Surrogate-model predictions

TaN(10-10) [P-6m2]/hexagonal TaB2(0001); ML-r2SCAN+rVV10; interfacial work of separation 3.8 J/m2
NaCl-type InTe(100)/cubic K2PtCl6(100); ML-r2SCAN+rVV10 (remark: this method failed a lab check: work of separation); interfacial work of separation 0.2 J/m2
tetragonal Sn(101)/orthorhombic FeAl6(100); ML-r2SCAN+rVV10; interfacial work of separation 1.4 J/m2
WC-type ZrTe(10-10)/cubic GaAs(110); ML-r2SCAN+rVV10 (remark: this method failed a lab check: work of separation); interfacial work of separation 0.5 J/m2
CsCl-type TiRe(100)/tetragonal AgYTe2(001); ML-r2SCAN+rVV10 (remark: this method failed a lab check: work of separation); interfacial work of separation 2.3 J/m2
hexagonal TiB2(0001)/orthorhombic SrCaGe(001); ML-r2SCAN+rVV10 (remark: this method failed a lab check: work of separation); interfacial work of separation 2.2 J/m2
Cu(111)/Si2N2O(010); ML-r2SCAN+rVV10 (remark: this method failed its lab check); interfacial work of separation 1.8 J/m2
Fd-3m HfW2(110) on P63/mmc Mg(10-10); ML-r2SCAN+rVV10; interfacial work of separation 2.9 J/m2
TiAl(101)/α-silicon nitride-structured Si3N4(10−10); ML-r2SCAN+rVV10 (remark: this method failed its lab check); interfacial work of separation 3 J/m2
cubic VH2(110)/rock-salt ThGe(100); ML-r2SCAN+rVV10; interfacial work of separation 2.5 J/m2
Pbcn Mo2C(101) on Pmmn TaNi3(010); ML-r2SCAN+rVV10; interfacial work of separation 4.6 J/m2
Fm-3m Rh(100) on Pnma FeB(110); ML-r2SCAN+rVV10; interfacial work of separation 4.5 J/m2
rock-salt NbN(100)/tetragonal BiOBr(001); ML-r2SCAN+rVV10 (remark: this method failed a lab check: work of separation); interfacial work of separation 0.6 J/m2
cubic BaZrO3(100)/trigonal La2O2Se(0001); ML-r2SCAN+rVV10; interfacial work of separation 1.2 J/m2
NaCl-type KI(100)/SiO2(100) [P4_12_12]; ML-r2SCAN+rVV10; interfacial work of separation 1.1 J/m2
Re(0001)/V2C(110); ML-r2SCAN+rVV10 (remark: this method has passed no lab check, and failed one on pairs that react); interfacial work of separation 5 J/m2
cubic HoTl(110)/pyrochlore-type La2Zr2O7(110); ML-r2SCAN+rVV10 (remark: this method failed a lab check: work of separation); interfacial work of separation 1.2 J/m2
orthorhombic CrB(111)/pyroxene-type BiGaO3(100); ML-r2SCAN+rVV10 (remark: this method failed a lab check: work of separation); interfacial work of separation 1.7 J/m2
L12 PaIr3(100)/tetragonal CdSnP2(100); ML-r2SCAN+rVV10 (remark: this method failed a lab check: work of separation); interfacial work of separation 3.4 J/m2
body-centered cubic Na(100)/tetragonal BaCu2O2(001); ML-r2SCAN+rVV10 (remark: this method failed a lab check: work of separation); interfacial work of separation 1 J/m2
cubic Ba3SnO(110)/monoclinic LaTaO4(001); ML-r2SCAN+rVV10 (remark: this method failed a lab check: work of separation); interfacial work of separation 1.1 J/m2
body-centered cubic Nb(100)/CuAu-I-type MnPt(101); ML-r2SCAN+rVV10; interfacial work of separation 3.7 J/m2
Fd-3m LiZn(110) on I-42d CdGeAs2(101); ML-r2SCAN+rVV10 (remark: this method failed a lab check: work of separation); interfacial work of separation 1.3 J/m2
I-42d AgAlTe2(101) on I4/mmm CaO2(001); ML-r2SCAN+rVV10; interfacial work of separation 0.4 J/m2